Every entry in this file is a machine-learned estimate of what the listed functional would return, not a calculated or measured result. Some random noise has been added.

Here the binding energy (cost of moving the two defects far apart, all species neutral) for a complex of one As atom in place of a host Mg atom and the Sc_i defect at nearest-neighbour separation in MgO (Fm-3m) is given by surrogate HSE06 as 7.2 eV.
Surrogate r2SCAN puts the best-site segregation energy (interface minus semiconductor interior) for Be on a host lattice site placed at the Mo3Ge-on-Ge(001) interface (remark: an idealized interface) at about -0.67 eV.
We report the surrogate r2SCAN relaxed work of separation (cost per unit area of detaching the film, with the impurity on the more favourable face) for TiN(001) bonded to Ti-ended 312 MAX-type Ti3SiC2(0001) with an amount of Mg equivalent to 0.55 ML in between (remark: not checked against measurements) as about 0.9 J/m².
The work of adhesion (energy per area to part the interface into relaxed surfaces, leaving the impurity where the energy is lower) for the Mo(110)/Sr-ended orthorhombic perovskite-type SrZrO3(101) stack with Al impurities at 6.0e14 cm⁻² between the layers (remark: not checked against measurements), according to surrogate r2SCAN, is 1.8 J/m².
The binding energy (cost of moving the two defects far apart, all species neutral) that surrogate HSE06 assigns to Na at a site normally held by Zn immediately neighbouring an empty Se lattice site in ZnSe (F-43m) is 3.1 eV.
